Machine-learning estimates, not calculations

According to ML-estimated r2SCAN+rVV10, Ag(100)/SrF2(110) (remark: this method failed a lab check: work of separation) has a work of interfacial separation of 0.47 J/m^2.
According to ML-estimated r2SCAN+rVV10, P6/mmm LaGa2(0001) on P63/mmc Dy(0001) has a work of interfacial separation of 2.74 J/m^2.
According to ML-estimated r2SCAN+rVV10, ZnSe2(100)/CdTe(100) has a work of interfacial separation of 0.49 J/m^2.
At the ML-estimated r2SCAN+rVV10 level, Au(110)/Co2FeAl(100) shows a work of interfacial separation of 3.43 J/m^2.
According to ML-estimated r2SCAN+rVV10, RuGa2(111)/AlAs(110) has a work of interfacial separation of 1.31 J/m^2.
At the ML-estimated r2SCAN+rVV10 level, monoclinic Al2O3(100)/NaBr(100) shows a work of interfacial separation of 0.27 J/m^2.
At the ML-estimated r2SCAN+rVV10 level, ZnWO4(010)/BaNiO3(11-20) shows a work of interfacial separation of 1.12 J/m^2.
According to ML-estimated r2SCAN+rVV10, Ni(001) on LaGaO3(120) (remark: this method failed a lab check: a work of adhesion's change between two substrates) has a work of separation (WoS) of 1.81 J/m^2.
At the ML-estimated r2SCAN+rVV10 level, Pb(001) on Ni2Si(101) (remark: this method has passed no lab check, and failed one on pairs that react) shows a work of separation (WoS) of 1.75 J/m^2.
According to ML-estimated r2SCAN+rVV10, ScGe2(010)/PtGeSe(100) (remark: this method failed a lab check: work of separation) has a work of interfacial separation of 2.06 J/m^2.
At the ML-estimated r2SCAN+rVV10 level, ThOS(001)/BaCu2O2(001) shows a work of interfacial separation of 1.1 J/m^2.
According to ML-estimated r2SCAN+rVV10, CuGaSe2(110)/Ag2O(110) has a work of interfacial separation of 1.23 J/m^2.